CrMnRb₂S₄ [Fddd, No. 70], native S interstitial, growth conditions most conducive to defect formation | ML-r2SCAN+rVV10 with HSE06 band edges (remark: further charges may be stable) | midgap formation energy 0.80 eV
amorphous H35B26Fe36C3 at 2.335 g/cm³ | ML-r²SCAN (remark: a learned potential made the glass) | εs 13.8
CdS [P3221], F on S's site | ML-r2SCAN+rVV10 with HSE06 band edges (remark: further charges may be stable) | trap level Et − Ev (0/1+) 1.95 eV
benavidesite (MnPb₄Sb₆S₁₄), (1 0 1̄) facet, from the bulk band edges | ML-r²SCAN | ionization potential 4.92 eV
cubic RhSi(111) on cubic InP(110) | ML-r2SCAN+rVV10 with HSE06 band edges (remark: this method failed a lab check) | electron Schottky barrier 0.44 eV
Mg3P2O8 [Immm] | ML-r2SCAN, quasi-harmonic to first order | direction-averaged linear expansion coefficient αL(300 K) computed with the r2SCAN functional 7.9 ppm/°C
rhombohedral NaTmS₂(101̄4) with an orthorhombic Si₂N₂O(110) overlayer | ML-r2SCAN+rVV10 (remark: this method failed a lab check) | interfacial work of separation 1.25 J m-2
C₃Cd₄In₄ [P1, No. 1] | ML-r2SCAN+rVV10 (remark: without LO-TO splitting) | top zone-centre optical mode 1077 cm-1
CoAl(110)/ZnF₂(110) (rutile structure) | ML-r2SCAN+rVV10 with HSE06 band edges | electron Schottky barrier 1.40 eV
Zr₁₅NiBi₁₆O₅₆ [P1, No. 1] | ML-r²SCAN | heat of formation -2.48 eV per atom
tetragonal TiAlN₂(001) [rock salt (100)] on cubic NaCl(100) | ML-r2SCAN+rVV10 with HSE06 band edges (remark: this method failed a lab check) | electron Schottky barrier 0.57 eV
Hf₅IrZr₆ [Cmmm, No. 65] | ML-r²SCAN | heat of formation -0.12 eV per atom